Estimates, from a fitted model

For each compound: ML-estimated ΔH_f [eV/atom]; ML-estimated incompressibility [GPa]; ML-estimated volume per atom [Å³]; ML-estimated Debye temperature θ_D [K]; ML-estimated modulus of rigidity [gigapascals]
Be<sub>13</sub>Zr: -0.20 125 9.03 993 137
NaAlGe2O6 (C2/c): -2.4 117 10.93 578 67
CrMnSe<sub>4</sub>: -0.62 50 21.0 250 29.2
Mg<sub>2</sub>Ti: -0.01 59 20.6 411 33.7
CsZr<sub>3</sub>SnF<sub>15</sub>: -3.6 27.4 16.44 231 14.2
La<sub>3</sub>Au: -0.46 39.3 32.1 145 14.8
RbSr<sub>3</sub>SbO<sub>6</sub> (R-3c): -2.6 84 15.92 369 46.7
PCo<sub>2</sub>GaO<sub>6</sub>: -2.0 118 11.04 485 52
La1.76Y0.24O3: -3.8 121 17.45 373 49.1
ScC3: -0.11 121 10.96 617 75
NiTe<sub>2</sub>O<sub>6</sub>: -1.2 76 12.45 361 49.1
SeSb (P2<sub>1</sub>/c): -0.22 32.2 27.8 184 16.1
PBrO: -1.1 11.0 24.0 170 7.8
Na<sub>2</sub>FeSnS<sub>4</sub>: -0.9 34.9 23.8 244 13.5
Cd<sub>5</sub>Ge<sub>4</sub>Tm<sub>2</sub>: -0.34 69 21.6 249 34.8
ZnBr: -1.0 18.8 27.4 158 9.5